Calculated results with some random noise added

wurtzite GaN [P63mc], complex of a single In atom replacing Ga and substitutional Zn on the Ga site at nearest-neighbour separation; approximate HSE06; binding energy, neutral complex from neutral partners 0.06 eV
monoclinic HfO2, nearest-neighbor pair of Nb on the Hf site and substitutional N on the O sublattice; approximate HSE06 (remark: N_O–Nb_Hf(+6) may not be converged; N_O(+5) may not be converged); binding energy (positive if they attract) (N_O(+5) + Nb_Hf(+1) → N_O–Nb_Hf(+6)) -0.97 eV
zinc-blende GaSb, Be in place of one Ga atom paired with Si on the Sb site; approximate HSE06; complex binding energy, Be_Ga(-1) + Si_Sb(-1) → Be_Ga–Si_Sb(-2) -0.54 eV
alpha-Al2O3 [R-3c], N on O's site next to a vacancy of Al; approximate HSE06 (remark: N_O–v_Al(-4) may not be converged; N_O–v_Al can rearrange into a lower defect; v_Al can rearrange into a lower defect); stabilization energy of the pair in N_O(-1) + v_Al(-3) → N_O–v_Al(-4) -1.6 eV
wurtzite ZnO, N at a site normally held by O with a single Zn interstitial as its nearest neighbour; approximate HSE06; neutral complex dissociation energy 2.59 eV
Si-I, 1NN complex of Au at a site normally held by Si with one F atom in an interstitial position; approximate HSE06; binding energy for E_F pinned at mid-gap 0.25 eV
β-Ga2O3, complex of Ge in place of one Ga atom and N replacing an O atom; approximate HSE06; binding energy of the pair in charge state +1 0.44 eV
4H-SiC, Ti on Si's site next to interstitial O; approximate HSE06; binding energy for Ti_Si(0) + O_i(-2) → Ti_Si–O_i(-2) 0.68 eV
diamond (C), complex of a vacancy left by a missing C atom and Mg at a site normally held by C at nearest-neighbour separation; approximate HSE06; binding energy for all-neutral constituents 9.35 eV
bulk hexagonal BN, first-neighbour pair formed by one B atom in place of a host N atom and the B-on-N substitution; approximate HSE06 (remark: B_N(+1) may not be converged); binding energy (positive if they attract) (B_N(0) + B_N(+1) → B_N–B_N(+1)) 3.36 eV
SiGe, ordered as zinc blende (the real alloy is random), complex of phosphorus on the silicon site and an oxygen atom at an interstitial site; approximate HSE06 (remark: P_Si–O_i(+1) can rearrange into a lower defect; P_Si(+1) can rearrange into a lower defect); neutral binding energy 0.43 eV
In0.5Ga0.5As, with In and Ga in alternate (001) planes (the real alloy is mostly random), beryllium in place of one gallium atom paired with silicon in place of one indium atom; approximate HSE06; complex binding energy with E_F at the valence band's top 0.32 eV
MgO [Fm-3m], Ga_Mg-Sc_Mg pair; approximate HSE06; defect-pair binding energy for Ga_Mg(-1) + Sc_Mg(+1) → Ga_Mg–Sc_Mg(0) 0.6 eV
α-quartz SiO2, nearest-neighbor pair of a H atom at an interstitial site and an As_Si substitution; approximate HSE06; binding energy associated with As_Si(-1) + H_i(+1) → As_Si–H_i(0) 2.98 eV
cubic Y2O3 [Ia-3], nearest-neighbor pair of a vacant Y site and a Hf_Y substitution; approximate HSE06; energy released by the reaction Hf_Y(+1) + v_Y(-3) → Hf_Y–v_Y(-2) 1.32 eV
HfZrO4 [Pc], nearest-neighbor pair of substitutional Ta on the Hf sublattice and a Sr_Hf substitution, an ordered alloy; approximate HSE06; E_B (neutral) 3.52 eV
hafnon, HfSiO4, phosphorus replacing a silicon atom next to a Si_Hf substitution; approximate HSE06; reaction energy gain for P_Si(+1) + Si_Hf(0) → P_Si–Si_Hf(+1) 0.68 eV
zinc-blende InP, Sn_In substitutional defect and O substituting for P side by side; approximate HSE06; binding energy (positive if they attract) (O_P(0) + Sn_In(+1) + e⁻ → O_P–Sn_In(0)) 1.07 eV
bixbyite In2O3, Ge occupying one In site and substitutional C on the O site side by side; approximate HSE06; binding energy (positive if they attract) (between neutral defects) 1.23 eV
wurtzite AlN [P63mc], 1NN complex of the Hf_Al substitutional defect with Ge occupying one Al site; approximate HSE06; binding energy (positive if they attract) (Ge_Al(+1) + Hf_Al(+1) → Ge_Al–Hf_Al(+2)) -0.3 eV
zinc-blende GaP [F-43m], Mg on Ga's site next to a vacancy of Ga; approximate HSE06 (remark: Mg_Ga–v_Ga(0) can rearrange into a lower defect; Mg_Ga–v_Ga can rearrange into a lower defect; v_Ga can rearrange into a lower defect); binding energy associated with Mg_Ga(-1) + v_Ga(0) + h⁺ → Mg_Ga–v_Ga(0) 0.84 eV
hexagonal La2O3 [P-3m1], nearest-neighbor pair of an extra, interstitial H atom and Sr at a La site; approximate HSE06; binding energy with pair and constituents neutral 4.01 eV
zinc-blende GaAs, Sn at a Ga site beside a Si_As substitution; approximate HSE06; binding energy (positive if they attract) (Si_As(-1) + Sn_Ga(+1) → Si_As–Sn_Ga(0)) 0.73 eV
monoclinic ZrO2, extra, interstitial hydrogen atom paired with a hydrogen atom at an interstitial site; approximate HSE06; binding energy (positive if they attract) (Fermi level at the host's own trapped hole's level) -0.13 eV